Throughout this document, values are a machine-learned model's estimates of what the named functional would produce, not calculations or measurements. Some random noise has been added.

The table lists the ML-estimated r2SCAN interfacial work of separation for the Al(111)-on-C49-type HfSi2(111) interface carrying H at 0.44 monolayer coverage (remark: not checked against measurements) as 1.0 J/m2.
In the ML-estimated HSE06 description of the vacancy-centred AsSb2V cluster in germanium, the total complex binding energy (summed formation energies of the neutral constituents minus that of the neutral cluster) is 4.6 eV.
ML-estimated r2SCAN | an overlayer of Ag(001) on Pd2Si(11-21) (Fe2P structure) with Mn at a coverage of 0.40 ML at the buried interface (remark: not checked against measurements) | relaxed work of separation (cost per unit area of detaching the film, with the impurity on the more favourable face) | 2.14 J/m2
Method: ML-estimated r2SCAN; property: segregation energy; structure: one Se atom in place of a host Si atom at the buried interface of Ru (hcp)-covered SiGe(001) (remark: an idealized interface); value: -1.92 eV.
Density functional theory with ML-estimated HSE06 puts the binding energy (drop in energy from two distant neutral defects to one neutral pair) for the Se-on-Ge substitution and Y occupying one Ge site on neighbouring sites in SiGe (F-43m) at 1.7 eV.
For the binding energy (cost of moving the two defects far apart, all species neutral) of the nearest-neighbour configuration of an interstitial N atom and Hf at an interstitial site in germanium, ML-estimated HSE06 yields about 2.9 eV.
With exchange and correlation described by ML-estimated r2SCAN, the relaxed work of adhesion for NiAl(110) on Ta-ended CuAl2-type Ta2B(001) with Si at 12.7 atoms per nm² trapped beneath the film (remark: not checked against measurements) is 2.2 J/m2.
At the ML-estimated HSE06 level, the neutral complex binding energy for the nearest-neighbour configuration of a single vanadium adatom and a single F atom replacing S in monolayer MoS2 is 3.0 eV.
ML-estimated HSE06 puts the complex binding energy (sum of the two neutral formation energies minus that of the neutral pair) for the Sb_N substitutional defect immediately neighbouring an extra Li atom between lattice sites in AlN (P63mc) at about 0.25 eV.
Turning to Co at an interstitial site where TiCu (relaxed from COD 1524654) meets Si(001) (remark: an idealized interface), the ML-estimated r2SCAN interfacial segregation energy (energy at the preferred interface site, taking the semiconductor interior as zero) amounts to about -2.7 eV.
The ML-estimated r2SCAN result for the relaxed work of adhesion of Sn(100) on MoB2(10-14) (rhombohedral MoB2 structure) with 3.2 atoms/nm² of S between them (remark: not checked against measurements) is 0.8 J/m².
The ML-estimated r2SCAN prediction for the interfacial segregation energy of the Na/Ge(111) interface with B occupying one Ge site (remark: an idealized interface) is -0.5 eV.
ML-estimated r2SCAN | an interstitial Mo atom in the interfacial region of YB2 (relaxed from COD 1510853)/Ge(001) (remark: an idealized interface) | interface segregation energy (referenced to the dopant inside the semiconductor, negative if the best interface site attracts it) | about -2.5 eV
